Neural-network predictions for materials that may not exist (not first-principles results):

Compound & Symmetry & System & Functional & Surface energy [J m⁻²] \\
\hline
tantalum nitride (Ta8N7) & C2/m & (100) surface plane & ML-r2SCAN & 2.2 \\
CsTi2SbO6 & P2/m & (100) surface & ML-r2SCAN & 0.2 \\
Cs2Sr2Cu4NiO12(110) surface & C2/c & - & ML-r2SCAN & 0.4 \\
lithium calcium zinc silicide (Li2CaZn2Si2) & R-3m & (01-15) surface plane & ML-r2SCAN & 0.9 \\